Predictions of a model fitted to DFT (not simulated directly).

* Cs3LaBi2O6 (P-1), neutral Cs vacancy, Cs-rich: ML-r2SCAN defect formation enthalpy ΔHf 3.90 eV
* FeF3 (R-3c), neutral F vacancy, F-rich: ML-r²SCAN+U defect formation enthalpy ΔHf 4.38 eV
* Ba4Sb2O (I4/mmm), neutral O vacancy, O-rich: ML-r²SCAN+rVV10 defect formation enthalpy ΔHf 6.23 eV
* Co2Ni5Zn (Pbam), neutral Co vacancy, Co-rich: ML-r2SCAN defect formation enthalpy ΔHf 1.49 eV
* Cd2CoSnTe4 (I-42m, No. 121), neutral point defect V_Cd, Cd-rich limit: ML-r²SCAN+rVV10 defect formation enthalpy ΔHf 1.32 eV
* O8Ra3V2 (R-3m, No. 166), neutral point defect Vac_O, O-rich limit: ML-r2SCAN defect formation enthalpy ΔHf 5.60 eV
* AgAuBaMg (R3m, No. 160), neutral point defect V_Mg, Mg-rich limit: ML-r2SCAN defect formation enthalpy ΔHf 1.24 eV
* Ge2Pd3Sr (C2/m, No. 12), neutral point defect V_Sr, Sr-rich limit: ML-r2SCAN defect formation enthalpy ΔHf 3.39 eV